In place of calculations or measurements, all entries below give a machine-learned model's estimate of what the named method would yield. Some random noise has been added.

Using ML-predicted HSE06, we find that the pair binding energy (positive if bound) for neutral defects for the palladium–hydrogen complex (Pd<sub>i</sub>–H<sub>Ge</sub>) in germanium is 2.57 eV.
Within the ML-predicted HSE06 approximation, the total complex binding energy (summed formation energies of the neutral constituents minus that of the neutral cluster) for a monovacancy with two Si and two Sn substituted in its first shell in diamond-cubic Ge (Fd-3m) takes the value 0.9 eV.
Based on ML-predicted HSE06, the complex binding energy (positive means attraction) for neutral pair from neutral constituents for a gold–vacancy defect pair (Au<sub>Ge</sub>–V<sub>Ge</sub>) in zinc-blende Si<sub>0.5</sub>Ge<sub>0.5</sub> (F-43m, chemically ordered alloy) is estimated at about 1.4 eV.
At the ML-predicted HSE06 level, the binding energy of the added interstitial for a cluster of four Zn substituted next to a vacancy in diamond-cubic Ge (Fd-3m) with the Cu_i defect attached (remark: all defects neutral) is 1.7 eV.
Our ML-predicted HSE06 estimate of the pair binding energy for neutral pair from neutral constituents (positive means attraction) for a defect pair of an Al atom occupying a Ge lattice site and a vanadium interstitial defect in zinc-blende Si0.5Ge0.5 (ordered alloy) is 1.5 eV.
Next is the Zn3V complex in diamond cubic Si (Fd-3m) after capturing interstitial Mo, where ML-predicted HSE06 puts the neutral-interstitial binding energy at about 2.3 eV.
